LaCoInO5 [P-1], interstitial Ga; ML-r²SCAN+rVV10 with HSE06 band edges (remark: further charges may be stable); E(+/0) - E_VBM: 1.95 eV
SnMo on amorphous ZrO2; ML-DFT-r2SCAN (remark: a learned potential made the glass; this method failed a lab check); effective workfunction Φ_eff: 4.28 eV
SnLiTlSe₃ [Cmcm], temperature: 300; ML-r²SCAN+rVV10; r2SCAN-BTE orientationally averaged lattice thermal conductivity at 300 K in the isotopically pure limit: 0.69 W/mK
Pd₆Sr₂Sb [C2/m]; ML-DFT-r2SCAN; plasma energy ħω_p: 3.54 eV